Estimates, from a fitted model

ML-estimated band gap [electron volts]
Lu2Ru2O7 | 0.69
AlAgSe0.1S1.9 | 3.2
Cd0.01Ga0.99B0.99Te0.01 | 1.4
Gd0.93Eu0.07H3O3 | 5.6
Hf0.98Zr0.02Se3 | 1.1
Cd3Te2IBr | 2.3
CaSr3I2N2 | 2.4
LiBeSmAs2 | 0.9
Rb3PrIr2Br12 | 2.1
CuNCl | 3.2
AgBiO2 | 2.1
SrRu1.9As0.1O6 | 0.38
Na6Se16Pb3P4 | 2.0
Ga2V2IO9 | 2.8
Cd0.25Zn0.75P4 | 1.1
BaCu2O3 | 1.1